Machine-learning estimates, not calculations

With ML-r2SCAN+rVV10, we obtain for I4/mmm In(101) on P63/mmc InGaO3(10-10) (remark: this method failed a lab check: work of separation) a work of separation (WoS) of 1.01 J m-2.
Calculations on a Ni(111)/RuB2(210) (ruthenium diboride structure) stack with ML-r2SCAN+rVV10 (remark: this method has passed no lab check, and failed one on pairs that react) yield an interfacial cleavage energy of 4.03 J m-2.
Calculations on Ni3S2(10-11) (R32) deposited on Al4C3(0001) (R-3m) with ML-r2SCAN+rVV10 (remark: this method failed a lab check: work of separation) yield a work of separation (WoS) of 1.06 J m-2.
Calculations on TiSi2(111) (Fddd) deposited on Sb2Se3(100) (Pnma) with ML-r2SCAN+rVV10 (remark: this method failed a lab check: work of separation) yield a work of separation (WoS) of 0.59 J m-2.